Pd15In4V (P4/mmm, #123)
functional: ML-DFT-r2SCAN
states at Fermi level with spin-orbit coupling: 0.599 per eV per atom